Estimates, from a fitted model

For each compound: ML-estimated formation energy [eV atom⁻¹]; ML-estimated volume per atom V₀ [Å³]; ML-estimated Debye temperature [kelvin]; ML-estimated Young modulus [gigapascals]; ML-estimated incompressibility [GPa]
NaLuF$_{4}$ = -3.97 12.5 344 86 77
K3BN2 (space group P42/mnm) = -0.58 19.7 282 32.6 34.5
Ag$_{3}$CrS$_{2}$ = -0.34 17.9 197 63 72
Na$_{3}$MoN$_{3}$ (space group Cc) = -0.47 15.3 385 66 48.1
Si$_{3}$Co$_{5}$ = -0.45 11.1 522 256 208
CaMn$_{6}$O$_{15}$ = -1.95 11.0 544 149 121
Sm$_{2}$Ge$_{2}$O$_{7}$ = -2.91 13.2 439 154 139
Pr$_{2}$GeBr$_{2}$ (space group R-3m) = -1.71 32 195 43.6 30.2
LiScRe2Pd3 = -0.39 15.2 278 164 178
monoclinic MnH8SeO8 (space group P2_1/c, #14) = -1.15 9.6 341 32.4 30.1
Ni$_{4}$Os = 0.03 11.5 416 282 243
NdCo2Ge = -0.52 16.9 311 129 109
ErLu3Rh = -0.51 26 164 66 63
V2CSe = -0.65 12.5 452 207 170
MoSeO5 = -1.46 14.1 301 56 34.5
K$_{2}$La$_{2}$Cu$_{2}$CO$_{8}$ = -2.29 14.0 379 107 83